# A fitted model's guesses

We ran ML-r2SCAN+rVV10 with HSE06 band edges on As on Mg's site in BaMg2As2 (Pnma) (in the growth that favours it most) (remark: further charges may be stable) and found that its formation energy ΔE_f with the Fermi level at the center of the bandgap is 1.67 eV.
We ran ML-r2SCAN with HSE06 band edges on As on Si's site in NaLi3SiO4 (I41/a) (in the growth that favours it most) (remark: further charges may be stable) and found that its formation energy ΔE_f with the Fermi level at the center of the bandgap is 0.58 eV.
When Sn_{As} in InAsSe3 (C2/m) (in the growth that favours it most) is calculated with ML-r2SCAN+rVV10 with HSE06 band edges (remark: further charges may be stable), the formation energy ΔE_f with the Fermi level at the center of the bandgap is 0.48 eV.
When In_{Ge} in ordered MgSn0.5Ge0.5P2 (I-4) is calculated with an ML model of the study of a defect (r2SCAN, against HSE06's band edges) (remark: further charges may be stable), the ΔH_f of the defect at E_F = E_VBM + E_g/2 in its most favorable growth limit is 0.59 eV.
We ran ML-r2SCAN with HSE06 band edges on Zn_{In} in ordered CuIn0.5Ga0.5O2 (P-3m1) (in the growth that favours it most) (remark: further charges may be stable) and found that its formation energy ΔE_f with the Fermi level at the center of the bandgap is 0.01 eV.
When F_{S} in bismuth aluminum sulfide BiAl2S4 (P4/nnc) (in the growth that favours it most) is calculated with ML-r2SCAN with HSE06 band edges (remark: further charges may be stable), the formation energy ΔE_f with the Fermi level at the center of the bandgap is 1.17 eV.
We ran ML-r2SCAN with HSE06 band edges on B_{O} in W2O11P2 (Pnma) (in the growth that favours it most) (remark: further charges may be stable) and found that its formation energy ΔE_f with the Fermi level at the center of the bandgap is 1.98 eV.
When Al_{Sn} in ordered MgSn0.5Si0.5As2 (I-4) (in the growth that favours it most) is calculated with ML-r2SCAN+rVV10 with HSE06 band edges (remark: further charges may be stable), the formation energy ΔE_f with the Fermi level at the center of the bandgap is 0.24 eV.
When F on O's site in Al16Hf6GeSiO40 (Pmm2) (in the growth that favours it most) is calculated with ML-r2SCAN with HSE06 band edges (remark: further charges may be stable), the formation energy ΔE_f with the Fermi level at the center of the bandgap is 0.35 eV.
We ran an ML model of the study of a defect (r2SCAN+rVV10, against HSE06's band edges) on S on Cl's site in Ag2HfI2Cl4 (P2/c) (remark: further charges may be stable) and found that its ΔH_f of the defect at E_F = E_VBM + E_g/2 in its most favorable growth limit is 0.40 eV.
When interstitial H in Ag2GeS3 (Cc) is calculated with an ML model of the study of a defect (r2SCAN, against HSE06's band edges) (remark: further charges may be stable), the ΔH_f of the defect at E_F = E_VBM + E_g/2 in its most favorable growth limit is 0.99 eV.
We ran ML-r2SCAN with HSE06 band edges on Pr_{Sr} in SrGe2O5 (Pbam) (in the growth that favours it most) (remark: further charges may be stable) and found that its formation energy ΔE_f with the Fermi level at the center of the bandgap is -1.12 eV.
We ran ML-r2SCAN+rVV10 with HSE06 band edges on Rh on S's site in CsTmS2 (R-3m) (in the growth that favours it most) (remark: further charges may be stable) and found that its formation energy ΔE_f with the Fermi level at the center of the bandgap is 2.27 eV.
When Al_{Zn} in ordered Mg0.25Zn0.75O (Cm) (in the growth that favours it most) is calculated with ML-r2SCAN with HSE06 band edges (remark: further charges may be stable), the formation energy ΔE_f with the Fermi level at the center of the bandgap is -0.99 eV.
When F on S's site in Cu6TaNbS8 (P-4m2) (in the growth that favours it most) is calculated with ML-r2SCAN+rVV10 with HSE06 band edges (remark: further charges may be stable), the formation energy ΔE_f with the Fermi level at the center of the bandgap is 1.98 eV.
We ran an ML model of the study of a defect (r2SCAN, against HSE06's band edges) on interstitial H in BeAl2SiN4 (I-4) (remark: further charges may be stable) and found that its ΔH_f of the defect at E_F = E_VBM + E_g/2 in its most favorable growth limit is 1.72 eV.
When Gd on Ga's site in GdGaO3 (Pnma) (in the growth that favours it most) is calculated with ML-r2SCAN with HSE06 band edges (remark: further charges may be stable), the formation energy ΔE_f with the Fermi level at the center of the bandgap is 1.78 eV.
When interstitial H in Sn3GeO8 (Immm) (in the growth that favours it most) is calculated with ML-r2SCAN with HSE06 band edges (remark: further charges may be stable), the formation energy ΔE_f with the Fermi level at the center of the bandgap is -0.47 eV.
We ran ML-r2SCAN with HSE06 band edges on I_{P} in NASICON-type lithium iron(III) phosphate (in the growth that favours it most) (remark: further charges may be stable) and found that its formation energy ΔE_f with the Fermi level at the center of the bandgap is 3.02 eV.
We ran ML-r2SCAN with HSE06 band edges on F_{O} in calcium magnesium oxide Ca2MgO3 (P-3m1) (in the growth that favours it most) (remark: further charges may be stable) and found that its formation energy ΔE_f with the Fermi level at the center of the bandgap is -0.78 eV.
We ran ML-r2SCAN with HSE06 band edges on C_{P} in gallium phosphide (GaP) (P63mc) (in the growth that favours it most) (remark: further charges may be stable) and found that its formation energy ΔE_f with the Fermi level at the center of the bandgap is 1.14 eV.
When Al on Hf's site in HfO2 (P21/c) (in the growth that favours it most) is calculated with ML-r2SCAN with HSE06 band edges (remark: further charges may be stable), the formation energy ΔE_f with the Fermi level at the center of the bandgap is 1.13 eV.
We ran an ML model of the study of a defect (r2SCAN, against HSE06's band edges, with one trapped carrier's self-interaction removed) on K on Sr's site in Sr2TiO4 (I4/mmm) (remark: further charges may be stable) and found that its ΔH_f of the defect at E_F = E_VBM + E_g/2 in its most favorable growth limit is 0.35 eV.
When Fe_{Sn} in SnCdLi2Se2S2 (Fmm2) (in the growth that favours it most) is calculated with ML-r2SCAN+rVV10 with HSE06 band edges (remark: further charges may be stable), the formation energy ΔE_f with the Fermi level at the center of the bandgap is 1.05 eV.